A fitted model's guesses for possibly hypothetical materials

* barium magnesium tungsten nitride (BaMg2WN4) (space group I-42m): ML-DFT-r2SCAN mean electron effective mass 0.8 electron masses
* Al3NbP4 (space group Pm-3m), neutral P vacancy, P-rich: ML-DFT-r2SCAN formation energy 1.3 eV
* copper zinc tin selenide (Cu2ZnSnSe4) (space group I-4), point defect Al_Sn: ML-DFT-HSE06 (remark: further charges may be stable) transition level above valence band (0/-1) 0.0 eV
* BiAl3Te6 (space group P-31m), Al vacancy, in the growth that favours it most: ML-r2SCAN+rVV10 with HSE06 band edges (remark: further charges may be stable) formation energy with Fermi level in mid gap 0.7 eV